In place of calculations or measurements, all entries below give a machine-learned model's estimate of what the named method would yield. Some random noise has been added.

System: the interface between TiAl(101) and polar orthorhombic hafnia-type HfO2(110) containing 8.2e14 atoms/cm² of C (remark: this method failed a lab check: a work of adhesion's change between two substrates); functional: ML-predicted r2SCAN+rVV10; work of separation (relaxed, with the impurity staying on whichever surface gives the lower energy): 2.1 J/m2.
For the Pt interstitial and a single As atom replacing Ge on neighbouring sites in SiGe (F-43m), we find the ML-predicted HSE06 neutral-pair binding energy (positive when the pair is more stable than its separate neutral parts) to be 0.3 eV.
Applied to the first-neighbour pair formed by Ba on a host lattice site and the Cu_Ge substitutional defect in germanium (remark: all defects neutral), ML-predicted HSE06 gives the defect-pair binding energy as 1.84 eV.
Checked the ML-predicted r2SCAN relaxed work of separation (impurity left on the energetically preferred surface) for the Au(111)/rock salt-type VC(001) interface with Cr at an areal density of 4.7 nm^-2 (remark: not checked against measurements) and got 1.86 J/m².
This section concerns a vacancy decorated with two Se and two Te on adjacent substitutional sites in Si, whose total complex binding energy (summed formation energies of the neutral constituents minus that of the neutral cluster) in ML-predicted HSE06 is about 11.10 eV.
In the ML-predicted r2SCAN description of the Sr(001)/Ti-ended Ti5Si3(0001) (Mn5Si3 structure) interface with N at 5.6 atoms per nm² (remark: not checked against measurements), the work of separation (relaxed separated slabs minus the joined interface, per unit area, with the impurity on its preferred side) is about 1.5 J/m².
